Approximate values: calculated results with some random noise added.

What does approximate HSE06+SOC give for the electron Schottky barrier shift Δφ_Bn of As substituting for Si in plane 2 (site 4, 4 Si neighbors) at the a-Pt0.50Si0.50/Si interface, sample 2? -0.42 eV.
For a system consisting of selenium incorporated in the film on the germanium site surrounded by 2 nickel and 3 germanium atoms (site 2) in sample 3 of germanium contacted with amorphous Ni0.50Ge0.50, the approximate r²SCAN (Ansatz, on VASP's structure, k points: 4) electron Schottky barrier shift Δφ_Bn is -0.22 eV.
System: an As-on-Si substitution adjacent to an O monovacancy in quartz (silica) (P3221, trigonal); functional: approximate r2SCAN meta-GGA; (0/-) defect level above the top of the valence band: about 4.81 eV.
System: B for Si in plane 4 (site 2, with 4 Si as neighbours) at a contact of amorphous Hf0.50Si0.50 on Si, sample 1; functional: approximate r²SCAN (Ansatz, on VASP's structure, spin orbit: False); electron Schottky barrier shift Δφ_Bn: 1.05 eV.
This section concerns the interface between ScNi2 and H-terminated diamond(110) (remark: this method failed its lab check), whose Schottky barrier height for electrons in approximate r²SCAN with HSE06 band edges is about 4.4 eV.
According to approximate r2SCAN meta-GGA, the ΔG_seg (bulk → GB) for Ta in Pt at 500 K equals about -0.11 eV.
Approximate r²SCAN+rVV10 | I4/m Nb5Se4(100) on F-43m CdSe(110) (remark: this method failed a lab check: work of separation) | work of separation per unit area | 0.21 J/m2
Result for a GaAs0.375Sb0.625/GaAs0.25Sb0.75 heterostructure grown on InP(001), approximate HSE06+SOC level, conduction band offset E_c(second layer) − E_c(first layer): 0.13 eV.
When amorphous Ta0.7Si0.3O1.43N0.61 on InAlAs2 (remark: a learned potential made the glass; this method failed its lab check) is treated with approximate r²SCAN with hybrid band edges, the ΔE_v (hole barrier) is 2.44 eV.
Our approximate r2SCAN meta-GGA estimate of the E(impurity at interface) − E(impurity in bulk Si) for the Ge/Si(111) heterojunction with Li incorporated interstitially at the interface (1.95×10¹⁴ per cm²) is 0.08 eV.
Approximate HSE06 hybrid DFT puts the three-dimensional migration energy for migration of the Ca_Zn–V_Zn pair in zinc-blende ZnTe (2- charge state) at 1.2 eV.
Our approximate r2SCAN meta-GGA estimate of the interfacial segregation energy relative to bulk Si0.5Ge0.5 for Be incorporated on Ge or Si sites at the boundary between the Si0.5Ge0.5 layer and the underlying Si(111) (0.65×10¹⁴ per cm²) (remark: the alloy is an ordered stand-in) is about 0.1 eV.
Applied to a CaZr0.5Sn0.5O3/K0.5Ag0.5Ta0.5Sb0.5O3 heterostructure grown on K0.5Ag0.5Ta0.5Sb0.5O3(001), approximate dielectric-dependent hybrid+SOC gives the valence band offset E_v(first layer) − E_v(second layer) as about -0.36 eV.
Density functional theory with approximate r2SCAN meta-GGA puts the interfacial segregation energy relative to bulk Al0.5Ga0.5As for C replacing As at the interface between Al0.5Ga0.5As and the GaAs(001) substrate (1.56×10¹⁴ per cm²) at -0.1 eV.
Method: approximate r2SCAN meta-GGA; property: ΔG_seg (bulk → GB); structure: the Pt host with Cr solute at T = 900 K; value: about 0.1 eV.
What does approximate HSE06 hybrid DFT give for the barrier to migration in the [1 0 0] direction of S hopping between interstitial positions in ordered ferroelectric Hf0.5Zr0.5O2 (2+ charge state)? about 1.65 eV.
